Estimates from a network trained on simulations.

[an ML model of a learned potential] silicon aluminum oxynitride glass (Si0.72Al0.28O1.447N0.276): ρ = 2.50 g/cm^3
[an ML model of a learned potential] Ga–Ge–Te–Se glass (7 at.% Ga, 23 at.% Ge, 64 at.% Te and 6 at.% Se): ρ = 5.24 g/cm^3
[ML-r²SCAN] amorphous SiO2/HfO2 with a mixed-oxide dipole layer (75% In, 25% Ba) (remark: a learned potential made the glass; this method failed a lab check; the HfO2 is largely crystalline): threshold voltage shift = -0.603 V
[ML-r²SCAN+rVV10] orthorhombic Y4BiTe3 (No. 65): plasma frequency = 4.25 eV
[ML-HSE] rhombohedral ordered Ba0.5Ca0.5Ga2O4 (No. 146): ε_∞ = 3.12
[ML-r²SCAN+rVV10 with HSE06 band edges] Na(110) in contact with Li2CO3(001): electron Schottky barrier = 1.70 eV
[ML-DD-RSH-CAM] monoclinic SiSeTe (No. 14), N-for-Se substitution (remark: further charges may be stable): (0/−) charge transition level above the VBM = 0.69 eV
[ML-LDA] (111)-oriented orthorhombic La4In3Ge surface (No. 25): E_surf = 0.92 J/m^2
[ML-r²SCAN+rVV10] Cs6Sc4Zn3Sn3Se18 (P2/c) (remark: without LO-TO splitting): maximum zone-center phonon frequency (no LO-TO splitting) = 306 cm⁻¹
[ML-r²SCAN+rVV10] triclinic ordered Mg0.5Cd0.5As4 (No. 2), temperature: 300: isotope-pure κ_ph at T = 300 K, averaged over directions (BTE, r2SCAN) = 1.35 W/(m K)
[ML-r²SCAN] tetragonal Cs2NpO4 (cesium neptunate) (No. 139), (103)-oriented surface, from the bulk band edges: ionization potential = 4.20 eV
[ML-r²SCAN+rVV10] Ti5Te4(110) (I4/m) deposited on Ti2AlN(0001) (P6_3/mmc) (remark: this method failed a lab check): interfacial work of separation = 2.35 J/m^2
[ML-r²SCAN] Ce2Pd3Ga2 (C2/m): plasma frequency = 2.68 eV
[ML-r²SCAN] NaBiTi2O6 (Amm2), (010) surface, from the bulk band edges: ionization potential = 6.42 eV
[ML-r²SCAN with HSE06's shift] Al–Ge–Te–Se glass (11 at.% Al, 14 at.% Ge, 25 at.% Te and 50 at.% Se) (remark: a learned potential made the glass; this method failed a lab check): estimated E_g (Tauc) = 1.09 eV
[ML-DD-RSH-CAM] CaSiN2 (P-42c): estimated bandgap energy = 5.40 eV
[ML-r²SCAN] tetragonal GeO2 (germanium dioxide) (No. 136), (110)-oriented surface, from the bulk band edges: ionization potential = 8.53 eV
[ML-r²SCAN] largely disordered CaMo/a-HfO2 interface (remark: a learned potential made the glass): unrelaxed interfacial separation energy per unit area = 3.37 J/m^2
[ML-r²SCAN with HSE06 band edges] Li7TaS6 (R3), interstitial S (remark: further charges may be stable): (+/0) charge transition level above the VBM = 0.71 eV
[ML-r²SCAN+rVV10 with HSE06 band edges] ScVO4(101) (I4_1/amd)/BaMg2P2(0001) (P-3m1) heterointerface: VBM of the film relative to the substrate = -3.56 eV
[ML-r²SCAN+rVV10 with HSE06 band edges] Rh(111) in contact with Mg-ended KMgF3(001): electron Schottky barrier = 4.98 eV
[ML-r²SCAN+rVV10] Si0.73Zr0.16B0.07P0.04Ox glass (remark: a learned potential made the glass): Young's modulus of elasticity = 62 GPa
[ML-r²SCAN] tetragonal Sr2ScAu3Sn4 (No. 115): estimated bandgap energy = 0.00 eV
[ML-r²SCAN with HSE06's shift] Al₁₇.₉Si₁₃.₄Zr₃Ge₃O₅₇.₁N₅.₆ glass (remark: a learned potential made the glass; this method failed a lab check): estimated E_g (Tauc) = 5.14 eV
[ML-r²SCAN] Mg6PtSn2 (Immm): estimated bandgap energy = 0.00 eV
[ML-r²SCAN] amorphous Mo84B12Co3Zr1 (remark: a learned potential made the glass): ρ = 9.52 g/cm^3
[ML-r²SCAN+rVV10] amorphous Zr48Ga47Sn5 oxide (remark: a learned potential made the glass): formation energy = -2.84 eV per atom
[ML-HSE] orthorhombic Ba11AlP9 (No. 45): estimated bandgap energy = 1.63 eV
[ML-r²SCAN] tetragonal RuRe2O6 (No. 136): intrinsic resistivity at 300 K = 30.3 μΩ cm
[ML-r²SCAN+rVV10] Re(10-10)/monolayer PtS2 contact: unrelaxed separation energy per unit area = 4.49 J/m^2
[ML-r²SCAN] TiCoTa (P-62m): modulus of rigidity = 66 GPa
[ML-r²SCAN] cubic Ni6Sn2B (No. 225): formation energy from the elements = -0.18 eV per atom